| Formula | Symmetry | Case | Method | Remark | Result |
|---|---|---|---|---|---|
| InAuZr | F-43m | point defect Ho(In), in the growth limit that most favours this defect | ML-r²SCAN with HSE06 band edges | further charges may be stable | formation energy for E_F in the middle of the band gap 1.45 eV |
| As2Te2S | R-3m | point defect Sc(i) | an ML model of the study of a defect (r²SCAN+rVV10, against HSE06's band edges) | further charges may be stable | formation energy of the defect with the Fermi level at mid-gap, under growth conditions that favour it 2.28 eV |